Read every value below as a machine-learned estimate of what the stated method would give, not as a calculation or measurement. Some random noise has been added.

The ML-r²SCAN functional places the work of adhesion (energy per area to part the interface into relaxed surfaces, leaving the impurity where the energy is lower) for an overlayer of Pt(001) on tetragonal zirconia-type HfO$_2$(101) with an amount of H equivalent to 0.20 ML at the buried interface (remark: not checked against measurements) at 0.80 J m⁻².
ML-r²SCAN | a layer of Ce(111) on a substrate of Sr-ended SrHfO$_3$(101) with O at a dose of 1.2e15 cm^-2 sandwiched between them (remark: not checked against measurements) | relaxed separation energy per unit area | about 1.3 J m⁻²
What does ML-r2SCAN+rVV10 give for the work of adhesion (energy per area to part the interface into relaxed surfaces, leaving the impurity where the energy is lower) of Ir(001) in contact with corundum-type Al$_2$O$_3$(0001) across an interface containing 1.0e15 atoms/cm² of H (remark: this method failed a lab check: a work of adhesion's change between two substrates)? 0.95 J m⁻².
The ML-r²SCAN prediction for the relaxed separation work (lower of the values for leaving the impurity on the film or on the substrate) of Ag(001) bonded to SnO$_2$(110) with 11.6 atoms/nm² of C in between (remark: not checked against measurements) is 0.2 J m⁻².
Using ML-r²SCAN, we find that the relaxed work of separation for the interface between Cd(0001) and zinc blende-type SiC(110) containing an amount of H equivalent to 2/3 ML (remark: not checked against measurements) is 0.4 J m⁻².
The ML-r²SCAN number for the relaxed adhesion energy (work per area to split the interface, minimized over which surface keeps the impurity) of the Li(110)/Nb-ended NbB$_2$(0001) interface after the addition of 8.4 atoms of H per square nanometre (remark: not checked against measurements) is 1.7 J m⁻².
Within ML-r²SCAN, the impurity-modified work of separation for Cu(111) on SrF$_2$(110) with 2.1 atoms of Cl per square nanometre between them (remark: not checked against measurements) comes to 0.1 J m⁻².
Using ML-r²SCAN, we find that the interfacial work of separation for the NiAl(110)-on-WSi$_2$(001) interface carrying 8.5e14 atoms/cm² of Al (remark: not checked against measurements) is about 2.42 J m⁻².
At the ML-r²SCAN level, the interfacial work of separation (both surfaces relaxed, impurity retained by the one that binds it more strongly) for the Ag(111)/YF$_3$(001) junction incorporating Cl at a coverage of 0.58 ML (remark: not checked against measurements) is 0.4 J m⁻².
With the ML-r2SCAN+rVV10 functional, the relaxed separation energy per unit area for Ca(111) on Al-ended V$_2$AlC(0001) with a sheet density of 8.6e14 H atoms per cm² where the two meet (remark: this method has passed no lab check, and failed one on pairs that react) works out to 1.3 J m⁻².
The predicted relaxed work of separation (cost per unit area of detaching the film, with the impurity on the more favourable face) for the interface between Cr(110) and Ta-ended tungsten carbide-type TaN(0001) containing an amount of O equivalent to 0.17 ML (remark: not checked against measurements), using ML-r²SCAN, is 5.0 J m⁻².
For Ni(111) deposited over S at an areal density of 4.3 nm^-2 on AlF$_3$(11-20) (remark: not checked against measurements), the ML-r²SCAN work of separation (relaxed separated slabs minus the joined interface, per unit area, with the impurity on its preferred side) is about 0.1 J m⁻².
The ML-r²SCAN prediction for the relaxed separation energy per unit area of the Cr(110)/baddeleyite-type HfO$_2$(-111) interface after the addition of 1/2 ML of F (remark: not checked against measurements) is about 0.7 J m⁻².
Within the ML-r²SCAN approximation, the film-substrate work of separation (including relaxation, with the impurity remaining on the surface where it is more stable) for a film of CuPd(110) on PdCoO$_2$(01-12) with 5.8 atoms of Si per square nanometre at the interface (remark: not checked against measurements) takes the value 1.91 J m⁻².
Applied to the Ir(111)/Sr-ended SrHfO$_3$(010) stack with 9.0 Cl atoms per square nanometre between the layers (remark: this method failed a lab check: a work of adhesion's change between two substrates), ML-r2SCAN+rVV10 gives the relaxed work of separation (cost per unit area of detaching the film, with the impurity on the more favourable face) as 0.85 J m⁻².
The entry for Au(111) in contact with Ti-ended TiB$_2$(0001) across an interface containing 7.2e14 Cl atoms per square centimetre (remark: this method has passed no lab check, and failed one on pairs that react) records the ML-r2SCAN+rVV10 film-substrate work of separation (including relaxation, with the impurity remaining on the surface where it is more stable) as about 0.7 J m⁻².
The table lists the ML-r2SCAN+rVV10 work of adhesion (energy per area to part the interface into relaxed surfaces, leaving the impurity where the energy is lower) for MoB$_2$(10-14) coated with Mg(0001), with 1/4 ML of H at the boundary (remark: this method has passed no lab check, and failed one on pairs that react) as 2.5 J m⁻².
At the ML-r2SCAN+rVV10 level, the work of separation (relaxed separated slabs minus the joined interface, per unit area, with the impurity on its preferred side) for the interface between Bi(0001) and Nb$_2$O$_5$(111) containing C at a coverage of 1.83 ML (remark: this method failed a lab check: a work of adhesion's change between two substrates) is about 0.5 J m⁻².
